Estimates from a network trained on simulations for known or invented materials (not simulated directly).

## monoclinic ZrSeO (#11)
ML-r²SCAN+rVV10 results
remark: without LO-TO splitting
maximum zone-center phonon frequency (no LO-TO splitting): 591 cm^-1

## TiCr₂–AlGaAs₂(001) interface
ML-r²SCAN results
interfacial energy per unit area (γ_int): 0.45 J/m²

## triclinic C₂₀H₂₄N₆NiO₄ (#2)
ML-r²SCAN+rVV10 results
effective hole mass: 12.7 m_0

## rhombohedral AcMg₃Sb₃ (#148)
ML-r²SCAN+rVV10 results
formation energy: -0.82 eV atom⁻¹

## La3Y3Ga4Si6 (Cm)
ML-r²SCAN results
formation energy: -0.76 eV atom⁻¹

## germanium/magnesium selenide interface on a (001) GaAs substrate
ML-HSE06 with spin–orbit coupling results
remark: this method failed a lab check
hole barrier from the first layer into the second layer: 2.20 eV

## monoclinic Cs₂AgAuBr₂Cl₄ (#4)
ML-r²SCAN+rVV10 results
effective hole mass: 0.81 m_0

## a-Ga₀.₁₂Ge₀.₀₈Te₀.₂₇S₀.₅₃
ML-r²SCAN+rVV10 results
remark: a learned potential made the glass
Young's modulus (Y): 22.1 GPa

## Ru(Se) alloy at 750 K
ML-r²SCAN results
free energy of solute segregation to grain boundaries: -1.20 eV

## amorphous SiO₂/HfO₂ with a mixed-oxide dipole layer (50% Be, 50% Ho)
ML-r²SCAN results
remark: a learned potential made the glass; this method failed a lab check; the HfO2 is largely crystalline
change in threshold voltage: -0.183 V

## AuSn₄(110)/tetragonal germanium dioxide (100) interface, lattice match 2
ML-r²SCAN+rVV10 results
remark: this method failed a lab check
interfacial work of separation: 0.54 J/m²

## AuRh on amorphous HfSiO4
ML-r²SCAN results
remark: a learned potential made the glass; this method failed a lab check
gate electrode EWF: 5.13 eV